# Learned estimates of DFT results for materials that may not exist (not calculations)

| Compound | Symmetry | Case | Method | Result |
|---|---|---|---|---|
| Zr8O15 | P1 | - | ML-r²SCAN0 | static dielectric constant 26.7 |
| C14H18N4O2P2Si | C2 | - | ML-r²SCAN+rVV10 | m_e* 5.8 m_0 |
| Ce2WN4 | I4/mmm | (112) surface | ML-r²SCAN | workfunction 3.05 eV |
| NaLiSnO3 | C2/m | - | ML-r²SCAN | m_e* 0.41 m_0 |
| BaYNbO6 | P-31c | Y_Nb + Nb_Y antisite pair, charge: 0 | ML-r²SCAN | E_f (close antisite pair) 0.66 eV |
| KNa5GaAs3 | C2/m | - | ML-r²SCAN | E_form -0.57 eV/atom |
| MgTi(TeO4)3 | R3c | - | ML-r²SCAN | optical permittivity ε_opt 4.12 |
| AlN (10-10) contacted by Pd2Ge | - | - | ML-r²SCAN | areal energy density of the interface 2.42 J m-2 |